fluorite-structured PbF₂(110) covered by Cu(001) by ML-r2SCAN+rVV10 (remark: this method failed a lab check) => ideal work of separation (W_sep) 0.60 J m-2